Surrogate-model predictions

According to surrogate r²SCAN+rVV10, TaAs (101) grown on CrGeTe3 (0001) (remark: this method failed a lab check: work of separation) has a work of separation of 0.72 J/m². According to surrogate r²SCAN+rVV10, ScAlN2 (100) [wurtzite (11-20)] grown on InSb (110) has a work of separation of 0.72 J/m². At the surrogate r²SCAN+rVV10 level, I41/amd TiO2(112) on P4/nmm BiOBr(001) shows a work of separation of 0.32 J/m². According to surrogate r²SCAN+rVV10, FePt (101) grown on CaCN2 (01-12) (remark: this method failed a lab check: work of separation) has a work of separation of 0.7 J/m². At the surrogate r²SCAN+rVV10 level, HfSi (001) grown on hexagonal CdS (11-20) (remark: this method failed a lab check: work of separation) shows a work of separation of 1.14 J/m². At the surrogate r²SCAN+rVV10 level, RbCaF3 (110) grown on Cs2P3 (111) shows a work of separation of 0.43 J/m². At the surrogate r²SCAN+rVV10 level, SrPd2 (111) grown on DyH2 (111) shows a work of separation of 1.54 J/m². According to surrogate r²SCAN+rVV10, FeAl6 (001) grown on Zr5Ge3 (10-10) has a work of separation of 3.4 J/m². At the surrogate r²SCAN+rVV10 level, R-3m NaTlO2(10-14) on Fm-3m CaF2(111) shows a work of separation of 0.48 J/m². At the surrogate r²SCAN+rVV10 level, AgTcO4 (101) grown on ZnCN2 (110) shows a work of separation of 0.79 J/m². At the surrogate r²SCAN+rVV10 level, HfRu (110) grown on In (101) shows a work of separation of 2.7 J/m². At the surrogate r²SCAN+rVV10 level, F-43m GaSb(111)A on R-3m La2GeI2(0001) shows a work of separation of 0.24 J/m². At the surrogate r²SCAN+rVV10 level, a Cd (0001)/Nb-terminated NbB2 (0001) stack (remark: this method has passed no lab check, and failed one on pairs that react) shows a work of separation of 3.21 J/m². At the surrogate r²SCAN+rVV10 level, P4/mmm FePt(001) on Pnma ZrPtGe(001) shows a work of separation of 4.31 J/m². According to surrogate r²SCAN+rVV10, BaAg5 (0001) grown on CoSi2 (111) has a work of separation of 2.03 J/m². According to surrogate r²SCAN+rVV10, P-3m1 HfS2(0001) on Fm-3m LiI(111) has a work of separation of 0.28 J/m². According to surrogate r²SCAN+rVV10, PrHg (111) grown on B13C2 (0001) has a work of separation of 3.56 J/m². At the surrogate r²SCAN+rVV10 level, Nd (0001) grown on Nb5Se4 (110) shows a work of separation of 1.94 J/m². According to surrogate r²SCAN+rVV10, fcc Co (111) grown on Cs (100) has a work of separation of 1.15 J/m². According to surrogate r²SCAN+rVV10, KAlF4 (001) grown on KI (100) has a work of separation of 0.21 J/m². According to surrogate r²SCAN+rVV10, Mo3Si (110) grown on MnAl (001) has a work of separation of 4.89 J/m². According to surrogate r²SCAN+rVV10, perovskite CaSnO3 (001) grown on GaP (110) has a work of separation of 1.33 J/m². According to surrogate r²SCAN+rVV10, Ta (110) grown on Pd16S7 (110) has a work of separation of 4.36 J/m². At the surrogate r²SCAN+rVV10 level, Im-3m W(111) on P63/mmc Zr3Al3C5(0001) shows a work of separation of 3.27 J/m². According to surrogate r²SCAN+rVV10, a W (110)/ZrN (110) stack (remark: this method has passed no lab check, and failed one on pairs that react) has a work of separation of 4.1 J/m². According to surrogate r²SCAN+rVV10, Al(111) on Ti2N(110) (anti-rutile structure) (remark: this method has passed no lab check, and failed one on pairs that react) has a work of separation of 3.05 J/m². According to surrogate r²SCAN+rVV10, Fm-3m Tl2PtCl6(111) on F-43m BeS(111)A has a work of separation of 0.7 J/m². According to surrogate r²SCAN+rVV10, HgIn (01-12) grown on InBO3 (10-14) (remark: this method failed a lab check: work of separation) has a work of separation of 0.8 J/m². According to surrogate r²SCAN+rVV10, LaCuO3 (11-20) grown on B6O (01-12) (remark: this method failed a lab check: work of separation) has a work of separation of 3.91 J/m². At the surrogate r²SCAN+rVV10 level, P4/mmm TaRu(101) on Fm-3m Cu(100) shows a work of separation of 4.02 J/m². At the surrogate r²SCAN+rVV10 level, ilmenite-type CaSnO3 (0001) grown on CaMg2Bi2 (0001) shows a work of separation of 1.11 J/m². According to surrogate r²SCAN+rVV10, PdSi (011) grown on ScSb (100) has a work of separation of 1.31 J/m².